Compound; Symmetry; Case; Theory; Surface energy [J/m²]
rhombohedral V3MnAl; R-3m, No. 166; (10-17) slab; ML-DFT-r2SCAN; 2.33